Surrogate-model predictions

I4/mcm Mo2B(001) on P4/nmm InBi(001) by estimated r2SCAN+rVV10 → work of separation W_sep 2.27 J m⁻²
Im-3m Nb(110) on I4/mmm Sr2ZnN2(001) by estimated r2SCAN+rVV10 (remark: this method failed a lab check: work of separation) → work of separation W_sep 2.04 J m⁻²
Sb2Te (0001)/ZrSi2 (010) stack by estimated r2SCAN+rVV10 → work of separation W_sep 1.59 J m⁻²
TiB2 (10-12)/Li3P (10-10) stack by estimated r2SCAN+rVV10 (remark: this method failed a lab check: work of separation) → work of separation W_sep 1.76 J m⁻²
PrAlO3 (0001)/BaI2 (001) stack by estimated r2SCAN+rVV10 → work of separation W_sep 0.8 J m⁻²
cubic CdSe (110)/RbSmSe2 (0001) stack by estimated r2SCAN+rVV10 → work of separation W_sep 0.25 J m⁻²
CaSO4 (100)/Rb2PtCl6 (111) stack by estimated r2SCAN+rVV10 → work of separation W_sep 0.28 J m⁻²
NbBO4 (100)/cubic ZrO2 (111) stack by estimated r2SCAN+rVV10 → work of separation W_sep 1.22 J m⁻²
Ta2C (0001) covered by Re (0001) by estimated r2SCAN+rVV10 (remark: this method has passed no lab check, and failed one on pairs that react) → work of separation W_sep 5.77 J m⁻²
AuSn (10-10)/AgGaSe2 (110) stack by estimated r2SCAN+rVV10 (remark: this method failed a lab check: work of separation) → work of separation W_sep 0.89 J m⁻²
Nb3Si2 (111)/Pt3Si (11-1) stack by estimated r2SCAN+rVV10 → work of separation W_sep 4.23 J m⁻²
R-3c Ni3C(10-14) on Fm-3m CaTe(100) by estimated r2SCAN+rVV10 (remark: this method failed a lab check: work of separation) → work of separation W_sep 1.64 J m⁻²
CuGaSe2 (110)/KNbO3 (010) stack by estimated r2SCAN+rVV10 → work of separation W_sep 0.88 J m⁻²
Pm-3m Sr3BiN(110) on Fd-3m Si(110) by estimated r2SCAN+rVV10 → work of separation W_sep 1.36 J m⁻²
Cu3Al (001)/Nb (100) stack by estimated r2SCAN+rVV10 → work of separation W_sep 3.42 J m⁻²
TiO2 (101) [P42/mnm]/YScO3 (110) stack by estimated r2SCAN+rVV10 → work of separation W_sep 1.91 J m⁻²
Ge (100)/NdOCl (001) stack by estimated r2SCAN+rVV10 → work of separation W_sep 0.42 J m⁻²
In (001)/Bi4Se3 (0001) stack by estimated r2SCAN+rVV10 → work of separation W_sep 0.5 J m⁻²
Fd-3m HfMo2(111) on Im-3m Li(100) by estimated r2SCAN+rVV10 → work of separation W_sep 2.47 J m⁻²
Cu (111)/Mo2GaC (0001) stack by estimated r2SCAN+rVV10 → work of separation W_sep 4.35 J m⁻²
SrCaSi (100)/AlGaN2 (010) [wurtzite (10-10)] stack by estimated r2SCAN+rVV10 → work of separation W_sep 1.69 J m⁻²
R-3m Bi(01-12) on Pm-3m ScAl3(100) by estimated r2SCAN+rVV10 → work of separation W_sep 1.46 J m⁻²
Hf3AlN (001)/Pm (0001) stack by estimated r2SCAN+rVV10 → work of separation W_sep 2.59 J m⁻²
SrF2 (111) covered by Tl (0001) by estimated r2SCAN+rVV10 (remark: this method failed a lab check: a work of adhesion's change between two substrates) → work of separation W_sep 0.3 J m⁻²
NiAl (110)/YNiSb (110) stack by estimated r2SCAN+rVV10 (remark: this method failed a lab check: work of separation) → work of separation W_sep 2.07 J m⁻²
Fm-3m Ni(100) on R-3c IrF3(10-11) by estimated r2SCAN+rVV10 (remark: this method failed a lab check: work of separation) → work of separation W_sep 2.32 J m⁻²
Fm-3m PtSn2(110) on F-43m CuCl(110) by estimated r2SCAN+rVV10 (remark: this method failed a lab check: work of separation) → work of separation W_sep 0.66 J m⁻²
ThN (100)/Cu3Sn (100) stack by estimated r2SCAN+rVV10 → work of separation W_sep 2.13 J m⁻²
Zn2PN3 (100)/GdTaO4 (001) stack by estimated r2SCAN+rVV10 → work of separation W_sep 1.83 J m⁻²
PtTe2 (0001)/hexagonal La (0001) stack by estimated r2SCAN+rVV10 → work of separation W_sep 2.04 J m⁻²
Cd (0001)/Mo3Te4 (10-11) stack by estimated r2SCAN+rVV10 → work of separation W_sep 0.71 J m⁻²
HfSi (210)/Mo5Ge3 (110) stack by estimated r2SCAN+rVV10 → work of separation W_sep 3.19 J m⁻²